Rough figures, taken from calculations and perturbed at random

approximate HSE06 run on diamond-cubic Ge, F-Al pair (F_i–Al_Ge) finished: binding energy of the complex (positive if bound) for Al_Ge^- + F_i^- ⇌ (Al_Ge-F_i)^2- = 0.5 eV
approximate HSE06 run on beta-Ga2O3 (C2/m, monoclinic), vacancy-Ca pair (V_Ga–Ca_Ga) (remark: Ca_Ga–v_Ga(-4) may not be converged; Ca_Ga–v_Ga can rearrange into a lower defect; v_Ga can rearrange into a lower defect) finished: binding energy of the complex (positive if bound) for Ca_Ga^- + V_Ga^3- ⇌ (Ca_Ga-V_Ga)^4- = -0.35 eV
approximate HSE06 run on bixbyite In2O3 (Ia-3, cubic), F-Mg pair (F_i–Mg_In) (remark: Mg_In–F_i can rearrange into a lower defect; F_i can rearrange into a lower defect) finished: binding energy of the complex (positive if bound) for Mg_In^- + F_i^- ⇌ (Mg_In-F_i)^2- = 0.03 eV
approximate HSE06 run on alpha-quartz SiO2 (P3221), C on Si's site next to a vacancy of Si (remark: the host may rearrange around C_Si–v_Si(-1); C_Si–v_Si can rearrange into a lower defect) finished: binding energy of the complex (positive if bound) for C_Si^0 + V_Si^- ⇌ (C_Si-V_Si)^- = 0.71 eV
approximate HSE06 run on α-Al2O3 (R-3c), Ca on Al's site next to interstitial H finished: binding energy of the complex (positive if bound) for neutral defects = 6.3 eV
approximate HSE06 run on HfO2 (Pca21, orthorhombic), H-N pair (H_i–N_O) finished: binding energy of the complex (positive if bound) for N_O^- + H_i^- ⇌ (N_O-H_i)^2- = 0.16 eV
approximate HSE06 run on wurtzite GaN (P63mc, hexagonal), O-Mn pair (O_N–Mn_Ga) finished: binding energy of the complex (positive if bound) for neutral defects = 2.57 eV
approximate HSE06 run on 4H-SiC (P63mc), C on Si's site next to Mg on Si's site finished: binding energy of the complex (positive if bound) for Fermi energy at the conduction band edge = 0.11 eV
approximate HSE06 run on HfSiO4 (I41/amd, tetragonal), Si-Al pair (Si_Hf–Al_Si) (remark: Al_Si–Si_Hf can rearrange into a lower defect; the host may rearrange around Al_Si–Si_Hf(+2); the host may rearrange around Si_Hf(+2)) finished: binding energy of the complex (positive if bound) for Fermi energy at the valence band edge = 0.6 eV
approximate HSE06 run on hexagonal BN, H-vacancy pair (H_i–V_N) finished: binding energy of the complex (positive if bound) for V_N^0 + H_i^- ⇌ (V_N-H_i)^- = 1.71 eV
approximate HSE06 run on diamond cubic Si (Fd-3m, cubic), Se-S pair (Se_Si–S_Si) finished: binding energy of the complex (positive if bound) for S_Si^0 + Se_Si^0 ⇌ (S_Si-Se_Si)^0 = 2.07 eV
approximate HSE06 run on monoclinic ZrO2 (P21/c), Al on Zr's site next to Sc on Zr's site finished: binding energy of the complex (positive if bound) for Al_Zr^- + Sc_Zr^- ⇌ (Al_Zr-Sc_Zr)^2- = 0.22 eV
approximate HSE06 run on zinc-blende SiGe (F-43m), Sb on Si's site next to a vacancy of Si, an ordered alloy (remark: Sb_Si–v_Si(+1) can rearrange into a lower defect; Sb_Si–v_Si can rearrange into a lower defect) finished: binding energy of the complex (positive if bound) for Fermi energy at the valence band edge = 0.19 eV
approximate HSE06 run on 2H-AlN, H-Zr pair (H_i–Zr_Al) finished: binding energy of the complex (positive if bound) for Fermi energy at the valence band edge = -0.55 eV
approximate HSE06 run on tetragonal SrTiO3, Sc-F pair (Sc_Ti–F_O) (remark: sensitive to the host's soft mode; the perfect host can distort, which the reference lacks) finished: binding energy of the complex (positive if bound) for neutral defects = 2.5 eV
approximate HSE06 run on hexagonal La2O3 (P-3m1), Y on La's site next to a vacancy of O finished: binding energy of the complex (positive if bound) for neutral defects = 0.22 eV